Machine-learning estimates, not calculations

CuAu-I ordered InGaAs2, Ge on Ga's site next to I on As's site, an ordered alloy by ML-HSE06 (remark: shallow levels aren't counted) => transition level above valence band (+3/+1) 0.35 eV
hexagonal La2O3 (P-3m1), P at an O site paired with a vacant O site by estimated HSE06 (remark: shallow levels aren't counted) => ε(+7/+5) referenced to the valence band edge 1.84 eV
quartz-type GeO2, S-on-O substitution directly beside Lu substituting for Ge by ML-estimated HSE06 (remark: shallow levels aren't counted) => +1/0 ionization level above the VBM 2.44 eV
cubic GaP, complex of N on the P site and an extra, interstitial Li atom by ML-estimated HSE06 (remark: shallow levels aren't counted) => thermodynamic +1/-1 level above the valence band 2.13 eV
wurtzite BeO (P63mc), nearest-neighbour pair of Ca occupying one Be site and an extra Li atom between lattice sites by ML-estimated HSE06 (remark: shallow levels aren't counted) => transition level above valence band (-1/-3) 9.49 eV
wurtzite GaN (P63mc), Ca_Ga substitution next to Si in place of one N atom by surrogate HSE06 (remark: shallow levels aren't counted) => E(+2/0) − E_VBM 1.3 eV
zinc-blende GaSb (F-43m), Sr_Ga substitutional defect as a nearest neighbour of a single F atom replacing Sb by estimated HSE06 (remark: shallow levels aren't counted) => ε(+1/-1) − E_V 0.43 eV
beta-Si3N4 (P63/m), Mg on Si's site next to Zn on Si's site by ML-estimated HSE06 (remark: shallow levels aren't counted) => transition level above valence band (-2/-3) 2.12 eV
bixbyite In2O3 (Ia-3), substitutional lithium on the indium sublattice beside iron at an indium site by ML-predicted HSE06 (remark: shallow levels aren't counted) => 0/-1 level relative to the VBM 1.03 eV
fluorite CaF2, Te_F-V_F complex by surrogate HSE06 (remark: shallow levels aren't counted) => E(+3/+2) − E_VBM 1.78 eV
HfZrO4 (Pc), substitutional Be on the Hf site paired with Ag occupying one Zr site at nearest-neighbour distance, an ordered alloy by ML-predicted HSE06 (remark: shallow levels aren't counted) => E(-3/-4) − E_VBM 2.22 eV
4H-SiC (P63mc), I on Si's site next to vanadium (V, which isn't a vacancy) on Si's site by ML-estimated HSE06 hybrid DFT (remark: shallow levels aren't counted) => ε(3+/2+) − Ev 0.6 eV